Estimates for ideal, clean interfaces

compound, functional, remark, work of separation W_sep [J m⁻²]
tetragonal RuO2 (100) with a trigonal NiTe2 (0001) overlayer, estimated r2SCAN+rVV10, -, 0.59
orthorhombic Ag2GeS3 (010) with a hexagonal Mg (10-11) overlayer, estimated r2SCAN+rVV10, this method failed a lab check: work of separation, 1.65
hexagonal SrPd5 (10-10) with an orthorhombic V2B3 (010) overlayer, estimated r2SCAN+rVV10, -, 4.38
cubic SrO (100) with a cubic ZnFe2O4 (100) overlayer, estimated r2SCAN+rVV10, -, 1.3
cubic OsSi (100) with a cubic Pt (111) overlayer, estimated r2SCAN+rVV10, this method failed a lab check: work of separation, 4.4
hexagonal Nb5N6 (10-12) with a tetragonal Ti3Ge (110) overlayer, estimated r2SCAN+rVV10, -, 4.05
tetragonal Ca4P2O (001) with a hexagonal AuSn (10-11) overlayer, estimated r2SCAN+rVV10, this method failed a lab check: work of separation, 1.4
cubic TmIn3 (111) with a trigonal SiTe2 (0001) overlayer, estimated r2SCAN+rVV10, -, 1.08
rhombohedral LaAlO3 (01-12) with a tetragonal WO3 (001) overlayer, estimated r2SCAN+rVV10, -, 2.33
hexagonal Ta5N6 (0001) with a cubic YZn (111) overlayer, estimated r2SCAN+rVV10, -, 3.45
hexagonal BaAgSb (0001) with a cubic Pb (111) overlayer, estimated r2SCAN+rVV10, this method failed a lab check: work of separation, 0.76
cubic Al (100) with a cubic Ta (111) overlayer, estimated r2SCAN+rVV10, -, 4.14
orthorhombic RbO (011) with an orthorhombic ZrGe (001) overlayer, estimated r2SCAN+rVV10, this method failed a lab check: work of separation, 0.7
tetragonal PdHg (101) with a tetragonal Y2BiO2 (101) overlayer, estimated r2SCAN+rVV10, -, 1.1
P63/mmc Ta2AlC(0001) on R3m MoS2(0001), estimated r2SCAN+rVV10, this method failed a lab check: work of separation, 2.32
cubic LiTl (100) with a tetragonal YB4 (001) overlayer, estimated r2SCAN+rVV10, -, 3.33
interface between Sc (0001) and KMgF3 (110), estimated r2SCAN+rVV10, this method failed a lab check: a work of adhesion's change between two substrates, 1.14
monoclinic GdTaO4 (010) with a monoclinic SrAl4O7 (110) overlayer, estimated r2SCAN+rVV10, -, 1.64
tetragonal Cu2CdSnS4 (103) with a tetragonal ScPO4 (100) overlayer, estimated r2SCAN+rVV10, -, 0.31
Pm-3m TmAu(110) on R-3m SrSn2As2(0001), estimated r2SCAN+rVV10, -, 1.29
rhombohedral MoB2 (01-12) with a cubic V (100) overlayer, estimated r2SCAN+rVV10, -, 5.3
orthorhombic SrN6 (011) with a rhombohedral PtCoO2 (01-12) overlayer, estimated r2SCAN+rVV10, this method failed a lab check: work of separation, 0.95
cubic Th (111) with a cubic Ni (100) overlayer, estimated r2SCAN+rVV10, -, 4.19
rhombohedral Bi3Se4 (0001) with a cubic Ag (111) overlayer, estimated r2SCAN+rVV10, -, 0.7
R-3m B6O(10-11) on Fm-3m KF(100), estimated r2SCAN+rVV10, -, 0.89
tetragonal CoSn2 (100) with a cubic ZrN (100) overlayer, estimated r2SCAN+rVV10, -, 1.55
monoclinic ScNbO4 (110) with a tetragonal TiAlN2 (001) [rock salt (100)] overlayer, estimated r2SCAN+rVV10, this method failed a lab check: work of separation, 1.86
orthorhombic NbB (111) with a hexagonal TiB2 (10-11) overlayer, estimated r2SCAN+rVV10, -, 5.13
Pnma PbCl2(001) on P63/mmc MoSe2(0001), estimated r2SCAN+rVV10, -, 0.28
C2/m NiPS3(001) on Pnna BiTaO4(010), estimated r2SCAN+rVV10, -, 0.3
monoclinic Cu2GeS3 (010) with a rhombohedral Ba3W2O9 (01-12) overlayer, estimated r2SCAN+rVV10, -, 0.68
trigonal SnSe2 (0001) with a hexagonal ZnS (0001)A overlayer, estimated r2SCAN+rVV10, -, 0.18